This document contains no calculations or measurements, only machine-learned estimates of what each named method would give. Some random noise has been added.

The short answer is that the surrogate HSE06 total neutral-cluster binding energy for a vacancy decorated with two Sn and one B on adjacent substitutional sites in diamond-cubic Ge (Fd-3m, No. 227) is 1.1 eV.
With surrogate HSE06, the interstitial binding energy (relative to the existing neutral cluster and a distant neutral interstitial, positive if bound) for the defect in diamond cubic Si (Fd-3m) made by adding the Al_i defect to a vacancy whose nearest neighbours include four In is 1.5 eV.
For reference, the surrogate HSE06 E_bind (energy released on pairing) for neutral pair from neutral constituents for the palladium interstitial paired with the tantalum interstitial in zinc-blende Si0.5Ge0.5 (an ordered alloy) is about 1.0 eV.
Surrogate HSE06 | As on Ge's site next to interstitial Cl in diamond-cubic Ge (Fd-3m) | binding energy (positive if they attract) (between neutral defects) | 0.67 eV
With the surrogate HSE06 functional, the binding energy (positive if they attract) (between neutral defects) for the Ruᵢ–S(Ge) center in zinc-blende SiGe (F4̄3m, ordered alloy phase) works out to about 1.5 eV.
Note on a boron–chromium defect pair (B(i)–Cr(Si)) in zinc-blende Si0.5Ge0.5 (chemically ordered alloy): association energy for neutral defects (positive if bound) with surrogate HSE06 is 2.91 eV.
Note that the surrogate HSE06 capture energy (drop in energy on adding one neutral interstitial to the neutral cluster) for a vacancy decorated with four Se on adjacent substitutional sites in Si (silicon) with one Cu atom in an interstitial position attached is 1.14 eV.
If you need the binding energy (positive if they attract) (between neutral defects) for the Y_Si-Zrᵢ complex in zinc blende Si₀.₅Ge₀.₅ (an ordered alloy), surrogate HSE06 gives 2.2 eV.
The value we adopt for the surrogate HSE06 interstitial-to-cluster binding energy of the defect in Ge made by adding a single vanadium interstitial to a monovacancy with three Sb substituted in its first shell (remark: all defects neutral) is about 1.60 eV.
As for a substitutional Te atom paired with O at an interstitial site (Te_Ge–O_i) in Ge, the association energy (neutral pair from neutral constituents, positive means attraction) with surrogate HSE06 comes out at about 0.80 eV.
With exchange and correlation described by surrogate HSE06, the complex binding energy (isolated defects minus complex) for neutral pair from neutral constituents for a pair made of vanadium replacing silicon and the tantalum interstitial in zinc-blende SiGe (long-range-ordered alloy) is 1.85 eV.
The value we adopt for the surrogate HSE06 neutral-interstitial binding energy of a cluster of three B substituted next to a vacancy in Si-I with interstitial Li attached is 2.36 eV.
